ML-HSE06+SOC predicts that Al0.0625Ga0.9375As0.0625Sb0.9375/In0.3125Al0.6875As0.9375Sb0.0625 on InP(110) has a predicted band gap Eg of In0.3125Al0.6875As0.9375Sb0.0625 of 1.5 eV.
ML-r²SCAN gives Be2 Co10 Mo3 Ta1 (Pbam, No. 55) an imaginary dielectric function ε2 (interband only) at 5 eV of 9.
ML-r²SCAN gives Co1 Ir2 (Cmcm, No. 63) a predicted fundamental gap including spin–orbit effects of 0.0 eV.
ML-r²SCAN gives Al1 Au1 In2 Rh2 Zr3 (Amm2, No. 38) a spectral width of the hyperbolic regime of 0.37 eV.